Formula & Space group & Case & Functional & Result \\
\hline
Bi$_2$Pb$_5$Te & Cm & (20$\bar{1}$) face & ML-r2SCAN+rVV10 & surface formation energy 0.4 J m-2 \\
O$_4$RaTe & Pbcn & - & ML-r2SCAN0 & formation energy per atom -1.9 eV/atom \\
Pm-3m PbTiO3(100) on Fdd2 Ba3As4(010), fit 2 & - & - & ML-r2SCAN+rVV10 with HSE06 band edges & band offset VBM(PbTiO$_3$) − VBM(Ba$_3$As$_4$) -2.2 eV \\
Ca$_4$MnO$_5$ & I4/m & (121) face & ML-r2SCAN+U & VBM depth below vacuum 3.3 eV \\